Machine-learning estimates, not calculations

1. monoclinic HfO2, complex of P substituting for Hf and an extra, interstitial F atom: ML-predicted HSE06 (remark: shallow levels aren't counted) ε(-2/-4) − E_V 5.31 eV
2. A-La2O3, complex of Hf in place of one La atom and a K_La substitution: surrogate HSE06 complex binding energy for total charge -3 0.15 eV
3. diamond cubic Si, nearest-neighbor pair of Ti at a Si site and an Au atom occupying a Si site: ML-estimated HSE06 binding energy with pair and constituents neutral 0.65 eV
4. C, interstitial Zr, q = +2, diamond-cubic: ML-estimated HSE06 migration energy 2.65 eV
5. SiC in P63mc, Bi_C-V_C pair, q = +2, 4H: ML-estimated r2SCAN migration barrier 6.48 eV
6. HfZrO4 in Pc, Ti occupying one Zr site and F at a site normally held by O side by side, an ordered alloy: estimated HSE06 binding energy (positive if they attract) (F_O(+1) + Ti_Zr(0) → F_O–Ti_Zr(+1)) 0.15 eV
7. wurtzite GaN, vacant Ga site immediately neighbouring an extra Be atom between lattice sites: ML-predicted HSE06 reaction energy gain for v_Ga(-1) + Be_i(+2) → v_Ga–Be_i(+1) 3.5 eV
8. Ge-I, N on Ge's site next to interstitial Ni: ML-HSE06 binding energy (attraction positive) for N_Ge(-1) + Ni_i(0) → N_Ge–Ni_i(-1) 0.79 eV
9. zinc-blende GaAs, As on Ga's site next to In on Ga's site: surrogate HSE06 binding energy (positive if they attract) (Fermi level at the conduction band's bottom) 0.08 eV
10. beta-Si3N4 in P63/m, Re_Si-S_N complex: ML-predicted HSE06 charge-conserving binding energy for Re_Si(+2) + S_N(+1) → Re_Si–S_N(+3) -1.15 eV
11. wurtzite AlN, Ga on the Al site next to Mo at an Al site: surrogate HSE06 (remark: shallow levels aren't counted) transition level for 0/-1 relative to the VBM 4.65 eV
12. orthorhombic Si2N2O, C on interstitial sites with charge -2: ML-r2SCAN kinetic barrier to long-range diffusion 1.26 eV
13. molybdenite (MoS2) in P63/mmc, interstitial oxygen atom neighboring an interstitial vanadium atom: ML-estimated hybrid DFT (HSE06) association energy for (O_i–vanadium_i)^{0} from O_i^{0} + vanadium_i^{0} (energy cost of separating the pair) 0.27 eV
14. baddeleyite (ZrO2), complex of Cu substituting for Zr and La substituting for Zr: ML-HSE06 binding energy when E_F lies at the host's own trapped hole's level 0.97 eV
15. h-BN in P63/mmc, Cu replacing a B atom next to interstitial Cu: ML-predicted HSE06 binding energy for Cu_B(-1) + Cu_i(+1) → Cu_B–Cu_i(0) 2.8 eV
16. monoclinic Ga2O3, Ag_Ga-Li_Ga pair: surrogate HSE06 energy released by the reaction Ag_Ga(0) + Li_Ga(+1) → Ag_Ga–Li_Ga(+1) 1.22 eV
17. ceria (CeO2), 1NN complex of Zr on the Ce sublattice with the Te_O substitutional defect: ML-estimated HSE06 (remark: shallow levels aren't counted) ε(0/-2) referenced to the valence band edge 3.47 eV
18. α-quartz SiO2, Be substituting for Si next to Te substituting for O: ML-predicted HSE06 neutral complex dissociation energy 5.09 eV
19. Al2O3 in R-3c, Ta migration by the vacancy mechanism, corundum, on Al's site, paired with a vacancy of Al, charge -1: ML-r2SCAN kinetic barrier to long-range diffusion 2.75 eV
20. cubic Y2O3 in Ia-3, Cu on Y's site next to Zn on Y's site: estimated HSE06 association energy for Cu_Y(-2) + Zn_Y(-1) → Cu_Y–Zn_Y(-3) -0.06 eV
21. zinc-blende InP, Ag on In's site next to Ca on In's site: ML-HSE06 neutral-state association energy 0.27 eV